Formula & Functional & Remark & low-frequency dielectric constant \\
\hline
melt-quenched amorphous In18.5Hf7.7Zn6.2Sn6.2O61.5 & ML-DFT-r2SCAN & a learned potential made the glass & 16.6 \\
melt-quenched amorphous In26.5Sn8.2Zn2.7Ga1.6O61.1 & ML-DFT-r2SCAN & a learned potential made the glass & 15.7 \\
melt-quenched amorphous Hf26.7Zr4.1Al3O66.2 & ML-DFT-r2SCAN & a learned potential made the glass & 19.0 \\
melt-quenched amorphous GeTe (atomic ratio Ge:Te = 54:46) & ML-DFT-r2SCAN & a learned potential made the glass & 30.9 \\
melt-quenched amorphous In15.8Sn11.3Al10.6O62.3 & ML-DFT-r2SCAN & a learned potential made the glass & 13.8 \\
amorphous Sb22Se50S28 & ML-DFT-r2SCAN & a learned potential made the glass & 15.5 \\
melt-quenched amorphous Ti14.5Ta12.2La5.5O67.8 & ML-DFT-r2SCAN & a learned potential made the glass & 24.4 \\
amorphous La35N34H31 at 2.405 g/cm³ & ML-DFT-r2SCAN & a learned potential made the glass & 19.5 \\
melt-quenched amorphous La34.2Al10.8O30.3N24.8 & ML-DFT-r2SCAN & a learned potential made the glass & 26.3 \\
amorphous Sb36Ge14Se44S6 & ML-DFT-r2SCAN & a learned potential made the glass & 22.7 \\
amorphous Fe93Ir7 oxide & ML-DFT-r2SCAN & a learned potential made the glass & 15.6 \\
amorphous In89Zn11 oxynitride with 80% N & ML-DFT-r2SCAN & a learned potential made the glass & 19.0 \\
melt-quenched amorphous InSiAs (atomic ratio In:Si:As = 21:38:41) & ML-DFT-r2SCAN & a learned potential made the glass & 18.2 \\
amorphous Ga$_{16}$Ge$_{6}$In$_{8}$Se$_{70}$ & ML-DFT-r2SCAN & a learned potential made the glass & 12.4 \\
melt-quenched amorphous Zr19.1Zn8P5.2Ta2.4O65.3 & ML-DFT-r2SCAN & a learned potential made the glass & 17.5 \\
melt-quenched amorphous In28.8Zn6.3Y4.2Mg2.5O58.2 & ML-DFT-r2SCAN & a learned potential made the glass & 15.8 \\
melt-quenched amorphous Ti28.8Al5.5O65.8 & ML-DFT-r2SCAN & a learned potential made the glass & 26.8 \\
melt-quenched amorphous Ca15.6Zr10.4Al8.8Hf5.2O60 & ML-DFT-r2SCAN & a learned potential made the glass & 15.5 \\
amorphous Ni71La18B11 oxide & ML-DFT-r2SCAN & a learned potential made the glass & 14.7 \\
melt-quenched amorphous GeSiAs (atomic ratio Ge:Si:As = 18:31:51) & ML-DFT-r2SCAN & a learned potential made the glass & 15.7 \\
melt-quenched amorphous Hf23.8Bi17.3O29.4N29.4 & ML-DFT-r2SCAN & a learned potential made the glass & 27.5 \\
melt-quenched amorphous Nb17.2Al5.6La5.3Lu5O66.9 & ML-DFT-r2SCAN & a learned potential made the glass & 18.9 \\
melt-quenched amorphous Si23.4Al6.9Mg6.2O63.4 & ML-DFT-r2SCAN & a learned potential made the glass & 5.41 \\
melt-quenched amorphous AsTeS (atomic ratio As:Te:S = 22:52:26) & ML-DFT-r2SCAN & a learned potential made the glass & 22.8 \\
amorphous Ti82W12As6 oxide & ML-DFT-r2SCAN & a learned potential made the glass & 25.7 \\
melt-quenched amorphous SnGeSe (atomic ratio Sn:Ge:Se = 15:61:24) & ML-DFT-r2SCAN & a learned potential made the glass & 28.5 \\
amorphous B58K42 oxynitride with 26% N & ML-DFT-r2SCAN & a learned potential made the glass & 6.62 \\
melt-quenched amorphous In26.4Zn10.7Ge4.1O58.7 & ML-DFT-r2SCAN & a learned potential made the glass & 14.8 \\
amorphous As27Ag51S22 & ML-DFT-r2SCAN & a learned potential made the glass & 21.1 \\
amorphous Al53Si39Ge8 oxide & ML-DFT-r2SCAN & a learned potential made the glass & 6.23 \\
amorphous Zr83Ge17 oxide & ML-DFT-r2SCAN & a learned potential made the glass & 20.6 \\
melt-quenched amorphous Ti23.3Ge10O66.7 & ML-DFT-r2SCAN & a learned potential made the glass & 18.7 \\